At the ML-r²SCAN level, Y4AgSeTe2 (P2/m) shows an E_coh with spin-orbit coupling of 4.6 eV/atom. According to ML-r²SCAN, CaY2Bi2ZrO4 (Amm2) has a density ρ of 6.7 g/cm^3. At the ML-HSE06 level, AlMnO3 (R-3) shows a density ρ of 4.6 g/cm^3. At the ML-r²SCAN level, Ga4Rh3Cu (Pmm2) shows an electrical resistivity times electron MFP of 15 ×10⁻¹⁶ Ω m². At the ML-r2SCAN+rVV10 level, a film of silver hexafluoroantimonate (110) on beryllium oxide (11-20) shows a shortest interfacial contact distance of 1.7 Å. At the ML-r²SCAN level, Co2AlP (Pmmn) shows a universal anisotropy index A^U of 0.28. At the ML-r2SCAN+rVV10 level, Pd(001) on Mo2C(101) (ζ-Fe2N structure) (remark: this method failed a lab check) shows an equilibrium wetting angle θeq of 15 degrees. At the ML-r2SCAN+rVV10 level, Rb2PdTe2 (Immm) (evaluated at temperature T = 300 K) shows a median lifetime of the phonons responsible for heat conduction of 10 ps. At the ML-r²SCAN level, Sc3Pd2Zn (P4/mmm) shows a dip reflectivity R_dip of 27 %. According to ML-r2SCAN+rVV10, CsCd4P3 (114) (P4/mmm) has an estimated energy gap at the surface of 0.8 eV. At the ML-r²SCAN level, Hf9Ta3C3N4 (Cmmm) shows a C12 of 123 GPa. At the ML-r²SCAN level, CaNd2O4 (Pnma) shows a strongest infrared line wavenumber of 213 cm⁻¹. At the ML-r²SCAN level, VMnRhGa (P-1) shows a Weiss constant θ of -1591 K. At the ML-r²SCAN level, YMnSbO (P4/nmm) (evaluated at temperature T = 300 K) shows a lattice contribution to the thermal diffusivity of 2.4 mm²/s. According to ML-r²SCAN, Hf9Ti7Al12In9 (P31m) has a R at λ = 550 nm of 52 %. According to ML-r2SCAN+rVV10, Cl2Br (C2) has an estimated smallest direct gap including spin–orbit coupling (SOC) of 2.2 eV. At the ML-r²SCAN level, Bi2MgO4 (C2/m) shows a binding energy of the electron polaron of 102 meV. According to ML-r²SCAN, the (101) surface of CaMgBe2O4 (I-42d) has an isotropic surface stress f (tensile positive) of 0.3 N/m. According to ML-r²SCAN, Ba3Mg11 (Immm) has an optical dielectric constant (imaginary part, 633 nm) of 14. According to ML-r²SCAN, K2ZnF4 (001) (Pnma) (from the bulk band edges) has a conduction band minimum below the vacuum level of 1.3 eV. According to ML-r2SCAN+rVV10, a film of manganese aluminum (001) on neodymium oxide (0001) has a shortest interfacial contact distance of 2.0 Å. According to ML-r2SCAN shifted to the HSE06 gap, Li6Hf2Mg8W6O33 (P-3c1) has a n(589 nm) of 2.1. According to ML-r2SCAN+rVV10, AgSbO(SO3)2 (Cmcm) has a SOC-corrected formation energy of -1.1 eV/atom. According to ML-r²SCAN, AgBCl4 (I-42m) has an effective hole mass for density of states calculations of 7 m₀.